* Mg2Mn2Nb4Al [Imma], Mg–Nb antisite pair, charge: 0: ML-r²SCAN swap energy ΔE_swap for two nearby atoms 0.5 eV
* Sr2CaSnS4 [P2/m]: ML-r2SCAN+rVV10 E_f -1.9 eV/atom
* Ag2ScZn4 [I4/mmm]: ML-r²SCAN K0 98 GPa
* ordered K1.25Na0.75MoO4 [P1], H interstitial, in the growth limit that most favours this defect: ML-r2SCAN with HSE06 band edges (remark: further charges may be stable) energy of defect formation with the Fermi level at the gap centre 0.5 eV
* V2Co3Mo4(100) [Fmmm]: ML-r²SCAN work function Φ 4.6 eV
* Y2MgTi3Mn8Pd18 [P4/mmm]: ML-r²SCAN elastic shear modulus 55 GPa
* Ba3La2HoGe9 [C2/m]: ML-r2SCAN+rVV10 E_f -0.8 eV/atom
* junction between GaP0.125As0.875 and GaAs (substrate: InAs(001)): ML-HSE06 + spin-orbit coupling (remark: this method failed a lab check) valence band offset of GaAs0.875P0.125 with respect to GaAs 0.0 eV
* In4PS3 [Pmn2_1]: ML-r2SCAN and r2SCAN+rVV10 ε_inf 7.4
* Y5Os4Ga [P4/mmm], Ga–Os antisite pair, charge: 0: ML-r²SCAN swap energy ΔE_swap for two nearby atoms 0.0 eV
* a-Fe0.59Ni0.24Co0.06B0.11: ML-r²SCAN (remark: a learned potential made the glass) dens. 7.9 g/cm³
* Ra5As3F(213) [I4/mcm], from the bulk band edges: ML-HSE ionisation energy 2.6 eV